Surrogate-model predictions

Crystal  Symmetry  System  Theory  Remark  Result
beta-gallium(III) oxide  C2/m  defect pair of an oxygen self-interstitial and a substitutional lanthanum impurity at the gallium site  ML-HSE06  shallow levels aren't counted  (0/2-) transition level below the conduction band 1.15 eV
Si2N2O  Cmc21  Mo on Si's site next to interstitial H  ML-HSE06  shallow levels aren't counted  (2-/3-) triple acceptor level below the conduction band 0.11 eV